Machine-learning estimates, not calculations

- LuPd(110) (Pm-3m)/Ag2BaSnS4(001) (I222) interface: ML-r2SCAN+rVV10 (remark: this method failed a lab check: work of separation) W_sep 1.9 J/m^2
- Cd(0001)/IrO2(100): ML-r2SCAN+rVV10 (remark: this method has passed no lab check, and failed one on pairs that react) W_sep 1.8 J/m^2
- Sr3SnO(100) (Pm-3m)/TaN(10-11) (P-62m) interface: ML-r2SCAN+rVV10 W_sep 2 J/m^2
- Pt(100) (Fm-3m)/SrMg2Bi2(10-11) (P-3m1) interface: ML-r2SCAN+rVV10 (remark: this method failed a lab check: work of separation) W_sep 2.5 J/m^2
- Zr(0001) (P63/mmc)/YGe(001) (Cmcm) interface: ML-r2SCAN+rVV10 W_sep 2.6 J/m^2
- Ni2B(110) (I4/mcm)/VN(100) (Fm-3m) interface: ML-r2SCAN+rVV10 W_sep 2.8 J/m^2
- Ag(111)/YSi(010): ML-r2SCAN+rVV10 (remark: this method has passed no lab check, and failed one on pairs that react) W_sep 1.8 J/m^2
- P6/mmm ThNi2(0001) on P4132 Ta3Al2C(110): ML-r2SCAN+rVV10 W_sep 5 J/m^2
- TmIn3(100) (Pm-3m)/Be2C(111) (Fm-3m) interface: ML-r2SCAN+rVV10 (remark: this method failed a lab check: work of separation) W_sep 1.1 J/m^2
- RbLaO2(10-14) (R-3m)/KPrS2(10-14) (R-3m) interface: ML-r2SCAN+rVV10 W_sep 0.6 J/m^2
- LiTl(110) (Pm-3m)/CaCl2(100) (Pnnm) interface: ML-r2SCAN+rVV10 (remark: this method failed a lab check: work of separation) W_sep 0.3 J/m^2
- Pnma Cr3C2(001) on Cmcm HfGe2(021): ML-r2SCAN+rVV10 W_sep 3.3 J/m^2
- V(110) on MoO2(100) (tugarinovite structure): ML-r2SCAN+rVV10 (remark: this method has passed no lab check, and failed one on pairs that react) W_sep 3.9 J/m^2
- Ni5Ge3(100) (C2)/BaZnOS(110) (Cmcm) interface: ML-r2SCAN+rVV10 (remark: this method failed a lab check: work of separation) W_sep 1.8 J/m^2
- Sr2Ru3O10(10-1) (C2/m)/CuAlS2(101) (I-42d) interface: ML-r2SCAN+rVV10 (remark: this method failed a lab check: work of separation) W_sep 1.5 J/m^2
- P4/mmm NbRu(101) on Pnma PbBr2(001): ML-r2SCAN+rVV10 (remark: this method failed a lab check: work of separation) W_sep 1.4 J/m^2